A fitted model's guesses (not calculations)

[ML-HSE06+SOC] interface of Si₁₋ₓGeₓ (x = 0.09375) with InₓGa₁₋ₓP (x = 0.6875), pseudomorphic on GaAs(110) (remark: this method failed a lab check): conduction-band offset (In₀.₆₈₇₅Ga₀.₃₁₂₅P minus Si₀.₉₀₆₂₅Ge₀.₀₉₃₇₅) = 0.38 eV
[ML-HSE06+SOC] interface of In₀.₁₂₅Al₀.₆₂₅Ga₀.₂₅N with In₀.₀₆₂₅Al₀.₃₁₂₅Ga₀.₆₂₅N, pseudomorphic on Al₀.₄₃₇₅Ga₀.₅₆₂₅N(0001) (remark: this method failed a lab check): conduction-band offset (In₀.₀₆₂₅Al₀.₃₁₂₅Ga₀.₆₂₅N minus In₀.₁₂₅Al₀.₆₂₅Ga₀.₂₅N) = -0.15 eV
[ML-HSE06+SOC] In0.25Ga0.75As/Zn0.9375Mg0.0625S0.125Se0.875 on GaAs(001) (remark: this method failed a lab check): conduction-band offset (Zn₀.₉₃₇₅Mg₀.₀₆₂₅S₀.₁₂₅Se₀.₈₇₅ minus In₀.₂₅Ga₀.₇₅As) = 0.38 eV
[ML-HSE06+SOC] In0.5Ga0.5As0.0625Sb0.9375/In0.375Al0.625Sb on GaSb(001) (remark: this method failed a lab check): conduction-band offset (In₀.₃₇₅Al₀.₆₂₅Sb minus In₀.₅Ga₀.₅As₀.₀₆₂₅Sb₀.₉₃₇₅) = 0.65 eV
[ML-HSE06+SOC] interface of GaAs₁₋ₓSbₓ (x = 0.5) with In₀.₄₃₇₅Ga₀.₅₆₂₅As₀.₃₁₂₅Sb₀.₆₈₇₅, pseudomorphic on InAs(001) (remark: this method failed a lab check): conduction-band offset (In₀.₄₃₇₅Ga₀.₅₆₂₅As₀.₃₁₂₅Sb₀.₆₈₇₅ minus GaAs₀.₅Sb₀.₅) = 0.03 eV
[ML-HSE06+SOC] interface of In₀.₁₈₇₅Ga₀.₈₁₂₅As₀.₃₁₂₅Sb₀.₆₈₇₅ with InₓGa₁₋ₓSb (x = 0.125), pseudomorphic on InP(001) (remark: this method failed a lab check): conduction-band offset (In₀.₁₂₅Ga₀.₈₇₅Sb minus In₀.₁₈₇₅Ga₀.₈₁₂₅As₀.₃₁₂₅Sb₀.₆₈₇₅) = 0.27 eV
[ML-HSE06+SOC] interface of GaAs₁₋ₓSbₓ (x = 0.4375) with InₓAl₁₋ₓP (x = 0.0625), pseudomorphic on Ge(110) (remark: this method failed a lab check): conduction-band offset (In₀.₀₆₂₅Al₀.₉₃₇₅P minus GaAs₀.₅₆₂₅Sb₀.₄₃₇₅) = -0.15 eV
[ML-HSE06+SOC] interface of ZnSe with InₓGa₁₋ₓAs (x = 0.125), pseudomorphic on In₀.₅Al₀.₅As(001) (remark: this method failed a lab check): conduction-band offset (In₀.₁₂₅Ga₀.₈₇₅As minus ZnSe) = -0.43 eV
[ML-HSE06+SOC] interface of HgₓZn₁₋ₓTe (x = 0.5625) with InₓAl₁₋ₓAs (x = 0.0625), pseudomorphic on GaAs(001) (remark: this method failed a lab check): conduction-band offset (In₀.₀₆₂₅Al₀.₉₃₇₅As minus Hg₀.₅₆₂₅Zn₀.₄₃₇₅Te) = 0.46 eV
[ML-HSE06+SOC] interface of In₀.₁₂₅Al₀.₈₇₅As₀.₉₃₇₅P₀.₀₆₂₅ with Si₁₋ₓGeₓ (x = 0.9375), pseudomorphic on Si₀.₂₅Ge₀.₇₅(001) (remark: this method failed a lab check): conduction-band offset (Si₀.₀₆₂₅Ge₀.₉₃₇₅ minus In₀.₁₂₅Al₀.₈₇₅As₀.₉₃₇₅P₀.₀₆₂₅) = 0.03 eV
[ML-HSE06+SOC] In0.125Al0.875As/In0.5625Ga0.4375As on GaAs0.4375Sb0.5625(110) (remark: this method failed a lab check): conduction-band offset (In₀.₅₆₂₅Ga₀.₄₃₇₅As minus In₀.₁₂₅Al₀.₈₇₅As) = -0.80 eV
[ML-HSE06+SOC] interface of HgₓZn₁₋ₓS (x = 0.375) with In₀.₄₃₇₅Al₀.₄₃₇₅Ga₀.₁₂₅P, pseudomorphic on GaAs(001) (remark: this method failed a lab check): conduction-band offset (In₀.₄₃₇₅Al₀.₄₃₇₅Ga₀.₁₂₅P minus Hg₀.₃₇₅Zn₀.₆₂₅S) = 0.75 eV
[ML-HSE06+SOC] interface of InAs₁₋ₓPₓ (x = 0.9375) with In₀.₇₅Ga₀.₂₅As₀.₈₁₂₅P₀.₁₈₇₅, pseudomorphic on InAs(001) (remark: this method failed a lab check): conduction-band offset (In₀.₇₅Ga₀.₂₅As₀.₈₁₂₅P₀.₁₈₇₅ minus InAs₀.₀₆₂₅P₀.₉₃₇₅) = -0.34 eV
[ML-HSE06+SOC] interface of InₓGa₁₋ₓAs (x = 0.6875) with GaSb, pseudomorphic on GaSb(110) (remark: this method failed a lab check): conduction-band offset (GaSb minus In₀.₆₈₇₅Ga₀.₃₁₂₅As) = 1.02 eV
[ML-HSE06+SOC] interface of In₀.₅Al₀.₁₈₇₅Ga₀.₃₁₂₅As with Zn₀.₅₆₂₅Cd₀.₁₈₇₅Mg₀.₂₅Se, pseudomorphic on Zn₀.₇₅Cd₀.₂₅Se(001) (remark: this method failed a lab check): conduction-band offset (Zn₀.₅₆₂₅Cd₀.₁₈₇₅Mg₀.₂₅Se minus In₀.₅Al₀.₁₈₇₅Ga₀.₃₁₂₅As) = 0.25 eV
[ML-HSE06+SOC] interface of AlP₁₋ₓSbₓ (x = 0.875) with In₀.₁₂₅Ga₀.₈₇₅As₀.₁₂₅Sb₀.₈₇₅, pseudomorphic on In₀.₆₂₅Al₀.₃₇₅As(001) (remark: this method failed a lab check): conduction-band offset (In₀.₁₂₅Ga₀.₈₇₅As₀.₁₂₅Sb₀.₈₇₅ minus AlP₀.₁₂₅Sb₀.₈₇₅) = -0.22 eV
[ML-HSE06+SOC] Si0.0625Ge0.9375/Al0.6875Ga0.3125P0.8125Sb0.1875 on Si(001) (remark: this method failed a lab check): conduction-band offset (Al₀.₆₈₇₅Ga₀.₃₁₂₅P₀.₈₁₂₅Sb₀.₁₈₇₅ minus Si₀.₀₆₂₅Ge₀.₉₃₇₅) = -0.25 eV
[ML-HSE06+SOC] interface of ZnₓCd₁₋ₓSe (x = 0.1875) with InₓGa₁₋ₓP (x = 0.75), pseudomorphic on In₀.₁₂₅Al₀.₈₇₅Sb(001) (remark: this method failed a lab check): conduction-band offset (In₀.₇₅Ga₀.₂₅P minus Zn₀.₁₈₇₅Cd₀.₈₁₂₅Se) = 0.04 eV
[ML-HSE06+SOC] interface of InₓGa₁₋ₓP (x = 0.375) with HgₓZn₁₋ₓS (x = 0.4375), pseudomorphic on Si(001) (remark: this method failed a lab check): conduction-band offset (Hg₀.₄₃₇₅Zn₀.₅₆₂₅S minus In₀.₃₇₅Ga₀.₆₂₅P) = -0.77 eV
[ML-HSE06+SOC] Zn0.5625Cd0.4375S0.5625Te0.4375/In0.5Al0.5As0.5Sb0.5 on InP(001) (remark: this method failed a lab check): conduction-band offset (In₀.₅Al₀.₅As₀.₅Sb₀.₅ minus Zn₀.₅₆₂₅Cd₀.₄₃₇₅S₀.₅₆₂₅Te₀.₄₃₇₅) = 0.29 eV
[ML-HSE06+SOC] interface of AlP with GaAs₁₋ₓPₓ (x = 0.625), pseudomorphic on Al₀.₃₇₅Ga₀.₆₂₅P(001) (remark: this method failed a lab check): conduction-band offset (GaAs₀.₃₇₅P₀.₆₂₅ minus AlP) = 0.61 eV
[ML-HSE06+SOC] interface of AlₓGa₁₋ₓN (x = 0.0625) with In₀.₃₁₂₅Al₀.₃₇₅Ga₀.₃₁₂₅N, pseudomorphic on In₀.₀₆₂₅Al₀.₉₃₇₅N(0001) (remark: this method failed a lab check): conduction-band offset (In₀.₃₁₂₅Al₀.₃₇₅Ga₀.₃₁₂₅N minus Al₀.₀₆₂₅Ga₀.₉₃₇₅N) = -0.58 eV
[ML-HSE06+SOC] interface of InₓAl₁₋ₓAs (x = 0.5625) with In₀.₁₈₇₅Al₀.₀₆₂₅Ga₀.₇₅As, pseudomorphic on InP(001) (remark: this method failed a lab check): conduction-band offset (In₀.₁₈₇₅Al₀.₀₆₂₅Ga₀.₇₅As minus In₀.₅₆₂₅Al₀.₄₃₇₅As) = -0.28 eV
[ML-HSE06+SOC] interface of In₀.₁₈₇₅Al₀.₅₆₂₅Ga₀.₂₅Sb with Zn₀.₃₁₂₅Cd₀.₁₈₇₅Mg₀.₅S₀.₄₃₇₅Se₀.₅₆₂₅, pseudomorphic on In₀.₂₅Al₀.₇₅As(001) (remark: this method failed a lab check): conduction-band offset (Zn₀.₃₁₂₅Cd₀.₁₈₇₅Mg₀.₅S₀.₄₃₇₅Se₀.₅₆₂₅ minus In₀.₁₈₇₅Al₀.₅₆₂₅Ga₀.₂₅Sb) = -0.18 eV